ML-r²SCAN+rVV10 predicts that a film of I4$_{1}$/amd BaCu$_{2}$O$_{2}$ (101) on P2$_{1}$3 CoSi (100) (remark: this method failed a lab check) has a work per unit area to separate the interface into two free surfaces of 1.72 J/m^2.

ML-HSE06, on the structure from r²SCAN+U predicts that Er$_{2}$GeO$_{5}$ (space group R3, #146) has an ε$_{∞}$ of 3.34.

ML-HSE predicts that glassy Si$_{0.78}$Sc$_{0.22}$O$_{1.05}$N$_{0.56}$ (remark: a learned potential made the glass) has an estimated bandgap with tail states of 4.26 eV.

an ML model of a dielectric-dependent hybrid+SOC predicts that the junction between YScO$_{3}$ and CaSnO$_{3}$, strained to PbHfO$_{3}$ (001) (remark: this method failed a lab check) has a conduction band discontinuity ΔE$_{c}$ (positive if higher in CaSnO$_{3}$) of -2.71 eV.

ML-r²SCAN+rVV10 predicts that C12H11ClO2 (space group P21) has a hole effective mass m$_{p}$* of 8.5 mₑ.

ML-r²SCAN predicts that lanthanum aluminum copper silicide (LaAl$_{2}$Cu$_{2}$Si) (space group Immm, #71) has a room-temperature resistivity of 15.8 μΩ·cm.

ML-r²SCAN+rVV10 gives glassy (GeO$_{2}$)$_{0.55}$(ZrO$_{2}$)$_{0.45}$ (remark: a learned potential made the glass) a formation energy E$_{f}$ of -2.58 eV/atom.

ML-r²SCAN predicts that Ta2CrNiH5 (space group Pnma) has a G of 83 GPa.

ML-r²SCAN+rVV10 with HSE06 band edges predicts that the PtTe$_{2}$–PdSe$_{2}$ monolayer interface (remark: this method failed a lab check) has a Schottky barrier to the conduction band of 0.77 eV.

ML-r²SCAN predicts that Gd2Zr2O7 (space group Fd-3m) (temperature: 300) has a Tr(κ$_{L}$)/3 of the isotopically pure material at 300 K (BTE, r2SCAN functional) of 1.58 W/m-K.

ML-HSE gives Mn$_{7}$Br$_{4}$Cl$_{15}$ (space group Pm, #6) an estimated E$_{gap}$ of 0.28 eV.

an ML model of the study of a defect (r²SCAN+rVV10, against HSE06's band edges) predicts that H in an interstitial position (H$_{\mathrm{i}}$) in Ag$_{2}$HgSiTe$_{2}$Se$_{2}$ (space group C2, #5) (remark: further charges may be stable) has a defect formation energy (DFE) with E$_{F}$ at the center of the band gap, under defect-favoring growth conditions of 1.26 eV.

ML-r²SCAN with hybrid band edges gives an a-Si$_{0.9}$B$_{0.1}$O$_{1.95}$/4H-SiC stack (remark: a learned potential made the glass; this method failed a lab check) an electron tunneling barrier of 3.19 eV.

ML-r²SCAN predicts that Pt$_{2}$CuAg intermetallic (space group P4/mmm, #123) has a plasma frequency ω$_{p}$ of 6.98 eV.

ML-HSE gives Cs$_{6}$RbBe$_{6}$AuO$_{11}$ (space group P1, #1) an estimated E$_{gap}$ of 3.44 eV.

ML-r²SCAN predicts that a neutral S vacancy in CuSO3 (space group Pnma) (S-rich) has an energy of formation of 3.67 eV.